Machine-learning estimates, not calculations

Q: What does surrogate r²SCAN+rVV10 give for rhombohedral CuInO2(01-12)/monoclinic Y2Si2O7(110)?
A: The work of separation is 1.14 J/m².

Q: What does surrogate r²SCAN+rVV10 give for monoclinic Ga2O3(100)/orthorhombic Zn2SnO4(001) [spinel (100)]?
A: The work of separation is 2.25 J/m².

Q: What does surrogate r²SCAN+rVV10 give for Pnma PdGe(101) on Fm-3m YN(100) (remark: this method failed a lab check: work of separation)?
A: The work of separation is 1.48 J/m².

Task: estimate the surrogate r²SCAN+rVV10 result for NiAl(110)/AlN(11−20) (remark: this method failed its lab check).
Answer: work of separation 1.72 J/m²